{"compound": "amorphous Ga0.6P0.4O1.9 on SiGe", "method": "ML-r²SCAN with hybrid band edges", "remark": "a learned potential made the glass; this method failed a lab check", "electron barrier [eV]": 1.57}
{"compound": "Bi7SnMg21KSb8", "space_group": "P3m1", "system": "(01-12)-oriented surface, from the bulk band edges", "method": "ML-r²SCAN+rVV10", "ionization potential [eV]": 4.27}
{"compound": "NiAl(110) in contact with MgWO4(010)", "method": "ML-r²SCAN+rVV10 with HSE06 band edges", "electron barrier [eV]": 0.63}
{"compound": "Pm-3m ScRh3(111) on P21/c TaON(11-1)", "method": "ML-r²SCAN+rVV10", "remark": "this method failed a lab check", "work of separation [J/m²]": 2.54}
{"compound": "Ti9C2N4", "space_group": "P-3c1", "method": "ML-r²SCAN", "remark": "without LO-TO splitting", "highest zone-center phonon frequency [cm⁻¹]": 680}
{"compound": "Gd3RuO6", "space_group": "P21/c", "method": "ML-r²SCAN", "shear modulus [GPa]": 59}
{"compound": "ScK3Ge2O7", "space_group": "P6_3/mmc", "method": "ML-r²SCAN", "shear modulus [GPa]": 46.2}
{"compound": "AgTaO3/CaxPb1−xSnO3 (x = 0.5) heterojunction, strained to SrTiO3 (001)", "method": "an ML model of a dielectric-dependent hybrid + spin-orbit coupling", "remark": "this method failed a lab check", "hole barrier from the first layer into the second [eV]": -0.29}
{"compound": "LaY3Zn6Se12", "space_group": "P42/mbc", "system": "at 300 K", "method": "ML-r²SCAN+rVV10", "isotopically pure lattice thermal conductivity [W/(m K)]": 1.53}
{"compound": "cobaltous chromate", "space_group": "Cmcm", "system": "(001)-oriented surface, from the bulk band edges", "method": "ML-HSE06", "ionization potential [eV]": 7.20}
{"compound": "Ti3MnO6", "space_group": "R-3", "method": "ML-r²SCAN", "formation energy [eV per atom]": -3.00}
{"compound": "amorphous Te77Ga17Ge6", "method": "ML-r²SCAN+D3", "remark": "a learned potential made the glass", "formation energy [eV/atom]": -0.06}
{"compound": "VTi2MgC4", "space_group": "P2/c", "method": "ML-r²SCAN", "estimated band gap [eV]": 0.00}
{"compound": "CuCsTeS3", "space_group": "P2_13", "method": "ML-r²SCAN+rVV10", "shear modulus [GPa]": 6.4}
{"compound": "amorphous SiO2-Al2O3-ZnO (18.3 mol% ZnO and 14.3 mol% Al2O3, balance SiO2)", "method": "ML-r²SCAN+rVV10", "remark": "a learned potential made the glass", "density [g/cm³]": 2.74}
{"compound": "amorphous TiO2-SiO2-La2O3 (34.2 mol% SiO2 and 7 mol% La2O3, balance TiO2)", "method": "ML-r²SCAN with HSE06's shift", "remark": "a learned potential made the glass; this method failed a lab check", "estimated Tauc gap [eV]": 4.32}
{"compound": "amorphous Y2O3-Nb2O5-La2O3 (22 mol% Nb2O5 and 11 mol% La2O3, balance Y2O3)", "method": "ML-r²SCAN+rVV10", "remark": "a learned potential made the glass", "density [g/cm³]": 5.30}
{"compound": "amorphous Si0.65Al0.35O0.93N0.6", "method": "an ML model of a learned potential", "density [g/cm³]": 2.75}
{"compound": "LaGaO3(100)/ZnGa2O4(110) junction", "method": "ML-r²SCAN+rVV10 with HSE06 band edges", "valence offset (film less substrate) [eV]": -0.06}
{"compound": "Rb5GeP3", "space_group": "Pnma", "method": "ML-HSE06", "formation energy [eV per atom]": -0.39}
{"compound": "BeZn7Ca8O16", "space_group": "Cm", "method": "ML-r²SCAN", "hole mass [m_e]": 2.46}
{"compound": "Al2Pt2CaGe2", "space_group": "P-3m1", "method": "ML-r²SCAN", "plasma energy in r2SCAN [eV]": 4.98}
{"compound": "amorphous B2O3-ZrO2-Al2O3 (21.4 mol% ZrO2 and 10.7 mol% Al2O3, balance B2O3)", "method": "ML-r²SCAN with HSE06's shift", "remark": "a learned potential made the glass; this method failed a lab check", "estimated Tauc gap [eV]": 6.07}
{"compound": "CoTa2B2", "space_group": "Immm", "system": "(103)-oriented surface", "method": "ML-r²SCAN", "work function [eV]": 4.56}
{"compound": "LaTlNa2Cl6", "space_group": "R-3", "method": "ML-HSE06", "estimated band gap [eV]": 5.47}
{"compound": "AlxGa1−xSb (x = 0.625)/In0.5Al0.5P0.3125Sb0.6875 heterojunction, strained to InAs (110)", "method": "ML-HSE06 + spin-orbit coupling", "remark": "this method failed a lab check", "hole barrier from the first layer into the second [eV]": 0.16}
{"compound": "MgS1−xSex (x = 0.3125)/MgS heterojunction, strained to Si0.3125Ge0.6875 (001)", "method": "ML-HSE06 + spin-orbit coupling", "remark": "this method failed a lab check", "electron barrier from the first layer into the second [eV]": 0.10}
{"compound": "Al15V4Ga5Fe4", "space_group": "P-1", "method": "ML-r²SCAN", "formation energy [eV per atom]": -0.19}
{"compound": "Mg8PdAg2", "space_group": "C2/m", "method": "ML-r²SCAN", "shear modulus [GPa]": 25.4}
{"compound": "V5Sn3B", "space_group": "P63/mcm", "method": "ML-r²SCAN", "shear modulus [GPa]": 88}
{"compound": "ZrCu5 contact on AlGaN2(10-10)", "method": "ML-r²SCAN with HSE06 band edges", "remark": "this method failed a lab check", "electron barrier [eV]": 1.52}
{"compound": "C9H13ClO4", "space_group": "P21", "system": "Cl vacancy", "method": "ML-HSE06", "remark": "further charges may be stable", "transition level above valence band (+1/0) [eV]": 1.94}